Rough figures, taken from calculations and perturbed at random.

We report the approximate HSE band line-up shift (GaP minus Si) for the GaP/Si(001) heterojunction with Ge replacing an interfacial Si atom (1.69×10¹⁴ per cm²) as about -0.02 eV.
Q: What is the approximate r²SCAN band offset shift (AlAs − GaAs) for Fe substituting for Al or Ga at the AlAs/GaAs(001) interface (1.56×10¹⁴ per cm²)? A: 0.01 eV.
Note on C on Al's site next to interstitial O in α-Al2O3 (R-3c): metastable (0/-) thermodynamic transition level below the conduction band edge with approximate HSE is 5.02 eV.
If approximate HSE is used for a complex of aluminum at the titanium position and fluorine at the oxygen position in antiferrodistortive strontium titanate (remark: sensitive to the host's soft mode; the perfect host can distort, which the reference lacks), the resulting E_bind (positive means attraction) for neutral defects is 2.9 eV.
For the lowest energy found at a separation of 4.4 Å relative to the nearest-neighbor pair (charge state -2) of a complex of aluminum at the silicon position and boron at the carbon position in 4H-silicon carbide, approximate r²SCAN yields about -0.4 eV.
For the three-dimensional diffusion barrier (upper limit) for As migration by the interstitial mechanism in SnO (P4/nmm, tetragonal, charge -1), the approximate r²SCAN value is 1.88 eV.
Applied to Ag migration by the interstitial mechanism in GaAs (F-43m, zinc-blende, charge +1), approximate HSE gives the 3D migration barrier as 0.72 eV.
In this work, the (+/0) thermodynamic transition level above the valence band edge for a complex of hafnium at the aluminum position and lanthanum at the aluminum position in α-alumina (R-3c) at the approximate HSE level is about 6.62 eV.
Question: For Mg_Al, Mg_Ga or Mg_In at the In0.5Al0.5As/In0.5Ga0.5As(001) interface (1.44×10¹⁴ per cm²), what is the energy of segregation to the interface from within In0.5Al0.5As in approximate HSE? Answer: about -0.08 eV.
Approximate HSE | a complex of titanium at the zirconium position and a native oxygen interstitial in monoclinic zirconia (P21/c) | E_bind (positive means attraction) for neutral defects | about -0.10 eV
Within approximate HSE, the (-/2-) thermodynamic transition level above the valence band edge for a complex of substitutional beryllium and a single vacancy in carbon (Fd-3m) comes to 2.70 eV.
